At 300 K, V0.93Ta0.07 has an ML-estimated Debye temperature of 299 kelvin.
Product: Mn0.99Sn0.1667Ge0.1667Pd0.01C0.3333
ML-estimated Young's modulus: 231 GPa